Neither calculated nor measured, every value below is a machine-learned model's estimate of what the named method would find. Some random noise has been added.

In ML-predicted DFT (r2SCAN), the interfacial segregation energy associated with an interstitial Pt atom at the plane of contact between Sr and Si(111) (remark: an idealized interface) is about -3.00 eV.
Within ML-predicted DFT (r2SCAN), the interfacial segregation energy for one Cr atom in an interstitial position at the interface of Ge(001) with an overlayer of Sc (hcp) (remark: an idealized interface) comes to about -1.2 eV.
In this work, the segregation energy per atom (most stable interface position minus a position inside the semiconductor) for In on a host lattice site at the boundary between Si(001) and a film of Hf3Si2 (U3Si2 type) (remark: an idealized interface) at the ML-predicted DFT (r2SCAN) level is -1.5 eV.
For a single Sc interstitial at the buried interface of Hf3Ge2-covered Ge(110) (remark: an idealized interface), we find the ML-predicted DFT (r2SCAN) segregation energy per dopant atom to be -2.7 eV.
As for substitutional Be on the Si site placed at the YGe-on-Si(111) interface (remark: an idealized interface), the segregation energy (minimum dopant energy over interface sites minus its energy within the semiconductor) with ML-predicted DFT (r2SCAN) comes out at -2.0 eV.
The segregation energy per dopant atom for one B atom in an interstitial position at an interface site in the LaSi2 (ThSi2 type)/SiGe(001) stack (remark: an idealized interface), according to ML-predicted DFT (r2SCAN), is -3.7 eV.
This section concerns C occupying one Si site sitting between the Er (hcp) film and the SiGe(001) surface (remark: an idealized interface), whose dopant segregation energy (positive if the dopant prefers the semiconductor interior to every interface site) in ML-predicted DFT (r2SCAN) is -1.18 eV.
This section concerns an interstitial H atom where In meets Ge(001) (remark: an idealized interface), whose segregation energy (minimum dopant energy over interface sites minus its energy within the semiconductor) in ML-predicted DFT (r2SCAN) is -1.1 eV.
The ML-predicted DFT (r2SCAN) functional places the dopant segregation energy (positive if the dopant prefers the semiconductor interior to every interface site) for Co at an interstitial site at the boundary between Ge(001) and a film of GdSi (remark: an idealized interface) at -3.07 eV.
At the ML-predicted DFT (r2SCAN) level, the segregation energy per atom (most stable interface position minus a position inside the semiconductor) for Ta2Ni (relaxed from COD 1524530) on Si(001) with one vanadium atom in an interstitial position at the interface (remark: an idealized interface) is -1.43 eV.
